Rough figures, taken from calculations and perturbed at random

crystal  symmetry  case  theory  remark  result
β-silicon nitride  P63/m, No. 176  defect pair of Si-site C and a N monovacancy (C_Si–V_N)  approximate HSE  C_Si–v_N(-3) can rearrange into a lower defect; C_Si–v_N can rearrange into a lower defect  complex binding energy (positive = bound) for C_Si²⁻ + V_N¹⁻ -> (C_Si–V_N)³⁻ 1.78 eV
cubic Y2O3  Ia-3  N on O's site next to interstitial H  approximate HSE  -  (3+/0) thermodynamic transition level above the valence band edge 1.02 eV
argutite (germanium dioxide)  -  defect pair of an O monovacancy and an O monovacancy (V_O–V_O)  approximate HSE  -  complex binding energy (positive = bound) for V_O⁰ + V_O⁰ -> (V_O–V_O)⁰ 1.64 eV
baddeleyite-type hafnium oxide  -  defect pair of Hf-site Al and O-site N (Al_Hf–N_O)  approximate HSE  -  (2+/2−) thermodynamic transition level above the valence band edge 2.17 eV